A fitted model's guesses for known or invented materials.

We ran ML-r2SCAN on Rh2GeBi (space group Pmc21) and found that its fraction of incident sunlight absorbed by an opaque specimen is 45.9 %.
When LaZn2Ga (space group P4/mmm, No. 123) is calculated with ML-r2SCAN, the fraction of incident sunlight absorbed by an opaque specimen is 30.5 %.